According to ML-r²SCAN+rVV10 with HSE06 band edges, H_{Te} in Y2TeSe2 in R-3m (at the allowed chemical potentials that minimize its formation energy) (remark: further charges may be stable) has an E_form at the VBM (q = +1) of 1.53 eV. According to ML-r²SCAN with HSE06 band edges, Te_{As} in GaAlAs2 in I-42d (at the allowed chemical potentials that minimize its formation energy) (remark: further charges may be stable) has an E_form at the VBM (q = +1) of -0.35 eV.